Estimates, from a fitted model

For each compound: ML-estimated highest phonon frequency [wavenumbers]; ML-estimated Debye temperature [K]
tristrontium dinitride 430 290
BaAl6Si6O22 1100 630
AlGeS 450 300
LiBr0.7Cl0.3 210 290
K2P3O8 1200 350
Ho(FeO2)3 720 500
LiNb(SiO3)3 1200 560
Rb1.29K0.71NiO2 670 220
CaSr2As2 190 240
Rb2Ca(CO3)2 1400 340
Dy2TiBe2O7 920 550
Zr2InOs (P63/mmc) 220 290
Sc2Co3Ge3O12 810 550
LaEuTiO5 760 410
Rb2CuSiO4 990 300
nickel(IV) oxide 650 470
Ba2ScFeO5 720 400
Zr0.42Cd0.58O2 830 410
Zn0.61Ba0.27Cd0.18Cr1.94O4 690 500
F6SrZr 610 300
K1.94Cs0.06ReH9 (P-62m, #189) 2000 250
CuH4Pb2(BrO2)2 3100 200
Nb2Cu0.8Co0.2O6 (P321, #150) 900 470
Eu2MgTeO6 710 380
Fe0.9Sb2Rh0.1 (Pnnm) 270 340
caesium tellurate 820 170
SbSnBr 180 160
Gd0.81Bi0.19FeO3 670 450
Li2HgBr4 290 130
elemental fluorine 1100 160
NaNiC2 (P42/mmc) 1800 400
Ce0.0003Hf0.0094Zr1.0104Si0.9709P0.0073O4 1000 710